Approximate values: calculated results with some random noise added.

When HfS2/TiNBr bilayer is treated with approximate r2SCAN+rVV10 with HSE06 band edges, the conduction band offset of the top layer with respect to the bottom layer is about 0.55 eV.
Going by approximate r2SCAN+rVV10 with HSE06 band edges, the conduction band offset of the top layer with respect to the bottom layer for InSe/WTeS bilayer should be about 0.12 eV.
Next is MoTeSe/ZrSSe bilayer, where approximate r2SCAN+rVV10 with HSE06 band edges puts the conduction band offset of the top layer with respect to the bottom layer at 0.5 eV.
The short answer is that the approximate r2SCAN+rVV10 with HSE06 band edges conduction band offset of the top layer with respect to the bottom layer for PbI2/MoTe2 bilayer is 0.06 eV.
With approximate r2SCAN+rVV10 with HSE06 band edges, the conduction band offset of the top layer with respect to the bottom layer for In2Se3-oct/GaTe bilayer is about -1.58 eV.
